Calculated results with some random noise added

Calculations on substitutional yttrium on the hafnium site next to substitutional zirconium on the hafnium site in ferroelectric orthorhombic hafnium dioxide with approximate HSE06 yield a complex binding energy for (Y(Hf)-Zr(Hf))^- formed from Y(Hf)^- + Zr(Hf)^0 (isolated defects minus complex) of -0.03 eV.

With approximate HSE06, we obtain for diffusion of the N(O)-V(O) complex in aluminium oxide [C2/m, no. 12] (θ-phase, +1 charge state) an energy barrier for migration along [0 1 0] of 2.62 eV.